monolayer HfSe2 on ZrC(100); ML-r2SCAN+rVV10 with HSE06 band edges (remark: this method failed a lab check); n-type barrier height: 0.17 eV
GaAs/In0.6875Al0.3125P heterostructure, coherently strained to (001)-oriented In0.5Al0.5As; ML-HSE06 + SOC (remark: this method failed a lab check); conduction band offset ΔE_c (positive if lower in GaAs): 0.50 eV
V(110) bonded to Nb2O5(100); ML-r2SCAN+rVV10 with HSE06 band edges; n-type barrier height: 0.36 eV
Er4GeS2 [Cmcm], (010) surface; ML-DFT-r2SCAN; electron work function: 3.30 eV
a-Al35.8Ge3.5O60.7; ML-DFT-r2SCAN (remark: a learned potential made the glass); total dielectric constant (electronic + ionic): 8.8
Fr2Sb3 [Fmmm]; ML-r2SCAN+rVV10; ΔH_f: -0.47 eV/atom
Au2GaS4Si [I-4]; ML-DFT-HSE06; predicted bandgap: 0.00 eV
Al4Pd2Pt13Ti [P4/m]; ML-DFT-r2SCAN; bulk modulus B_0: 235 GPa
Ca15Cd2Mg3Se20 [Cmc21]; ML-DD-r2SCANH with spin-orbit coupling; predicted bandgap: 3.42 eV
SSb3Zr2(20-1) [P21/m]; ML-RPBE; RPBE ΔE_ads(*H): 0.20 eV
FeNaS2 [I4/mcm], Ga_{Na} defect; ML-DFT-HSE06 (remark: further charges may be stable); (+/0) donor level above the valence band: 1.04 eV
MgO3Zn2 [R3m]; ML-DFT-r2SCAN; high-frequency dielectric constant ε_∞: 3.75
AuMo2N [P-3m1]; ML-DFT-r2SCAN; bulk modulus B_0: 239 GPa
Au4GaIr2 [I4/mmm]; ML-DFT-r2SCAN; room-temperature resistivity: 12.0 μΩ·cm
Mg6V3AsO15 [P-1]; ML-DFT-r2SCAN; rigidity modulus: 53 GPa
amorphous Si39Ta39Sc22 oxynitride with 38% N; ML-DFT-r2SCAN (remark: a learned potential made the glass); energy of formation (E_form): -2.29 eV/atom
NaInGe [P21/m], (001) surface; ML-RPBE; RPBE adsorption energy of HCOO: -1.45 eV
a-Sc20.6Hf17.5O53.8N8; ML-r2SCAN+rVV10 (remark: a learned potential made the glass); formation energy relative to the pure elements: -3.48 eV/atom
Pt3Be gate on amorphous HfSiO4; ML-DFT-r2SCAN (remark: a learned potential made the glass; this method failed a lab check); effective workfunction Φ_eff: 5.22 eV
MoS3 [C2]; ML-GW (G₀W₀@r2SCAN); predicted bandgap: 1.86 eV
I41/amd YPO4(110) on P63/mmc MoS2(0001); ML-r2SCAN+rVV10 with HSE06 band edges; valence band offset ΔE_v (positive if lower in MoS2): -3.23 eV
RbNb2PSe10 [Pc]; ML-HSEsol; ε(0): 9.5
Si(110) covered by VPd3, with Te segregation; ML-DFT-r2SCAN; interfacial energy per unit area (γ_int): -0.40 J m⁻²
crystalline Os3Ta gate on amorphous HfO2, with 2 O/nm² at the interface; ML-DFT-r2SCAN (remark: a learned potential made the glass); work per unit area to separate the interface without relaxation: 2.78 J m⁻²